Machine-learning estimates, not calculations

{"compound": "InGaZnO4", "space_group": "P2/m", "system": "Ca_In-Ta_Ga pair, an ordered alloy", "method": "surrogate HSE06", "binding energy (positive if they attract) (Ca_In(-1) + Ta_Ga(+2) → Ca_In–Ta_Ga(+1)) [eV]": 0.71}
{"compound": "α-Al2O3", "system": "K_i-O_i pair", "method": "ML-HSE06", "binding energy (positive if they attract) (between neutral defects) [eV]": 4.43}
{"compound": "wurtzite GaN", "system": "Cd-on-Ga substitution paired with one N atom in an interstitial position at nearest-neighbour distance", "method": "ML-predicted HSE06", "binding energy (positive if they attract) (Fermi level at the valence band's top) [eV]": 1.76}
{"compound": "HfSiO4", "space_group": "I41/amd", "system": "Ga on O's site next to La on Hf's site", "method": "surrogate HSE06", "reaction energy gain for Ga_O(+1) + La_Hf(-1) → Ga_O–La_Hf(0) [eV]": 0.89}
{"compound": "baddeleyite-type HfO2", "system": "Si_O-V_O pair", "method": "surrogate HSE06", "complex binding energy, Si_O(-2) + v_O(+1) → Si_O–v_O(-1) [eV]": 1.66}
{"compound": "α-quartz SiO2", "system": "Ag_Si-S_O pair", "method": "ML-estimated HSE06", "pair binding energy for a Fermi level at the conduction band's bottom [eV]": 1.09}